{"formula": "amorphous Ge44Te26Se30", "xc": "ML-HSE06", "remark": "a learned potential made the glass", "estimated E_g (without band tails) [eV]": 1.52}
{"formula": "amorphous Ga48Ge46Se6", "xc": "ML-r2SCAN+D3", "remark": "a learned potential made the glass", "estimated E_g (without band tails) [eV]": 1.52}
{"formula": "AlYTaOx glass (Al:Y:Ta = 77:17:6)", "xc": "ML-r2SCAN", "remark": "a learned potential made the glass", "estimated E_g including tail states [eV]": 4.17}
{"formula": "AlMgOx glass (Al:Mg = 98:2)", "xc": "ML-r2SCAN", "remark": "a learned potential made the glass", "estimated E_g including tail states [eV]": 4.07}
{"formula": "As–Sb–Se glass (48 at.% As, 9 at.% Sb and 43 at.% Se)", "xc": "ML-r2SCAN+D3", "remark": "a learned potential made the glass", "estimated E_g (without band tails) [eV]": 1.51}
{"formula": "Ta-Ge-O-N glass (cation ratio Ta:Ge = 61:39, N/(N+O) = 0.3)", "xc": "ML-HSE06", "remark": "a learned potential made the glass", "estimated E_g including tail states [eV]": 3.32}
{"formula": "amorphous Ge12Ga15Te40Se33", "xc": "ML-r2SCAN+D3", "remark": "a learned potential made the glass", "estimated E_g (without band tails) [eV]": 1.14}
{"formula": "amorphous Sb16As11Ge8Se65", "xc": "ML-HSE06", "remark": "a learned potential made the glass", "estimated E_g (without band tails) [eV]": 2.08}
{"formula": "amorphous Si62La22Sr16 oxynitride with 11% N", "xc": "ML-HSE06", "remark": "a learned potential made the glass", "estimated E_g including tail states [eV]": 4.84}
{"formula": "Si-Y-Al-O-N glass (cation ratio Si:Y:Al = 47:37:16, N/(N+O) = 0.26)", "xc": "ML-HSE06", "remark": "a learned potential made the glass", "estimated E_g including tail states [eV]": 4.51}
{"formula": "amorphous Si9Ge19Sb8Te35Ga29", "xc": "ML-HSE06", "remark": "a learned potential made the glass", "estimated E_g (without band tails) [eV]": 1.55}
{"formula": "Ga–Se glass (14 at.% Ga and 86 at.% Se)", "xc": "ML-HSE06", "remark": "a learned potential made the glass", "estimated E_g (without band tails) [eV]": 1.88}
{"formula": "amorphous Se62La38 oxide", "xc": "ML-HSE06", "remark": "a learned potential made the glass", "estimated E_g including tail states [eV]": 4.64}
{"formula": "amorphous As24S76", "xc": "ML-HSE06", "remark": "a learned potential made the glass", "estimated E_g (without band tails) [eV]": 2.86}
{"formula": "Al-Si-O-N glass (cation ratio Al:Si = 61:39, N/(N+O) = 0.4)", "xc": "ML-HSE06", "remark": "a learned potential made the glass", "estimated E_g including tail states [eV]": 4.18}
{"formula": "Al0.5Si0.34Ta0.16Ox glass", "xc": "ML-HSE06", "remark": "a learned potential made the glass", "estimated E_g including tail states [eV]": 5.11}
{"formula": "silicon titanium oxide glass (Ti/(Si+Ti) = 0.13)", "xc": "ML-HSE06", "remark": "a learned potential made the glass", "estimated E_g including tail states [eV]": 5.35}
{"formula": "amorphous Si29Se71", "xc": "ML-HSE06", "remark": "a learned potential made the glass", "estimated E_g (without band tails) [eV]": 2.92}
{"formula": "Mg0.7Ge0.3Ox glass", "xc": "ML-HSE06", "remark": "a learned potential made the glass", "estimated E_g including tail states [eV]": 4.52}
{"formula": "silicon titanium oxide glass (Ti/(Si+Ti) = 0.32)", "xc": "ML-HSE06", "remark": "a learned potential made the glass", "estimated E_g including tail states [eV]": 4.79}
{"formula": "Si0.62La0.25Al0.13Ox glass", "xc": "ML-HSE06", "remark": "a learned potential made the glass", "estimated E_g including tail states [eV]": 5.75}
{"formula": "amorphous La54Si46 oxynitride with 20% N", "xc": "ML-HSE06", "remark": "a learned potential made the glass", "estimated E_g including tail states [eV]": 4.41}
{"formula": "Y-Si-La-O-N glass (cation ratio Y:Si:La = 37:32:31, N/(N+O) = 0.18)", "xc": "ML-r2SCAN", "remark": "a learned potential made the glass", "estimated E_g including tail states [eV]": 3.34}
{"formula": "Ge–Si–Se glass (4 at.% Ge, 19 at.% Si and 77 at.% Se)", "xc": "ML-HSE06", "remark": "a learned potential made the glass", "estimated E_g (without band tails) [eV]": 2.59}
{"formula": "amorphous Si76Al24 oxynitride with 7% N", "xc": "ML-HSE06", "remark": "a learned potential made the glass", "estimated E_g including tail states [eV]": 5.35}
{"formula": "La0.57Te0.3Sc0.13Ox glass", "xc": "ML-HSE06", "remark": "a learned potential made the glass", "estimated E_g including tail states [eV]": 4.14}
{"formula": "SiLaTaOx glass (Si:La:Ta = 87:7:6)", "xc": "ML-HSE06", "remark": "a learned potential made the glass", "estimated E_g including tail states [eV]": 5.80}
{"formula": "amorphous As31Sb13Se35Te21", "xc": "ML-r2SCAN+D3", "remark": "a learned potential made the glass", "estimated E_g (without band tails) [eV]": 1.32}
{"formula": "Ta0.52Si0.48Ox glass", "xc": "ML-HSE06", "remark": "a learned potential made the glass", "estimated E_g including tail states [eV]": 5.04}
{"formula": "Ge0.53Al0.28Mg0.19Ox glass", "xc": "ML-r2SCAN", "remark": "a learned potential made the glass", "estimated E_g including tail states [eV]": 3.59}
{"formula": "amorphous Si69Mg31 oxynitride with 32% N", "xc": "ML-HSE06", "remark": "a learned potential made the glass", "estimated E_g including tail states [eV]": 4.36}
{"formula": "Ge–Si–Sb–Te–Se glass (27 at.% Ge, 9 at.% Si, 28 at.% Sb, 5 at.% Te and 31 at.% Se)", "xc": "ML-HSE06", "remark": "a learned potential made the glass", "estimated E_g (without band tails) [eV]": 1.49}